Neural-network predictions

1. amorphous As76Sc12Ta12 oxide: ML-DFT-r2SCAN (remark: a learned potential made the glass) formation energy -2.17 eV/atom
2. Br4CeCu (P-42c): ML-DFT-HSE06 estimated band gap 3.73 eV
3. Ti3AlC2(0001)/SrZnO2(100): ML-r2SCAN+rVV10 with HSE06 band edges (remark: this method failed a lab check) electron barrier 0.77 eV
4. As0.13Te0.05Se0.82 glass: ML-DFT-HSE06 (remark: a learned potential made the glass) estimated gap without tail states 2.02 eV
5. BrLiO4 (I-4): ML-r2SCAN+rVV10 (remark: without LO-TO splitting) highest zone-center phonon frequency 932 cm⁻¹
6. La2O2S(0001)/BaAgP(0001) stack: ML-r2SCAN+rVV10 with HSE06 band edges valence offset (film less substrate) -3.76 eV
7. C14H12N2O4SZn (P-1): ML-r2SCAN+rVV10 mean electron effective mass 7.5 electron masses
8. film of amorphous Hf0.5In0.5O1.07N0.46 on 4H-SiC: ML-r2SCAN with hybrid band edges (remark: a learned potential made the glass; this method failed a lab check) electron barrier -1.31 eV
9. BCaO4Sc (P21/m): ML-DFT-r2SCAN hole mass 2.02 m_e
10. NaI(100)/DyNiSb(110) stack: ML-r2SCAN+rVV10 with HSE06 band edges (remark: 4f levels left out) valence offset (film less substrate) -3.41 eV
11. AuGa5Pd6 (Immm), (112) slab: ML-DFT-r2SCAN surface energy 1.11 J/m²
12. Au2Ga (Pnma): ML-DFT-r2SCAN plasma frequency 6.30 eV
13. LaS(100)/Mg3Sb2(10-11), fit 2: ML-r2SCAN+rVV10 with HSE06 band edges (remark: this method failed a lab check) electron barrier -0.24 eV
14. YTi4Mn5 (P4/mmm): ML-DFT-r2SCAN bulk modulus 71 GPa
15. NNb3Pt (I4/mcm): ML-DFT-r2SCAN formation energy -0.88 eV per atom
16. O7TaY3 (C2221), thulium on the yttrium site (Tm_Y): an ML model of the study of a defect (r2SCAN, against HSE06's band edges, with one trapped carrier's self-interaction removed) (remark: further charges may be stable) defect's formation energy in mid-gap, under the growth that favours it 0.03 eV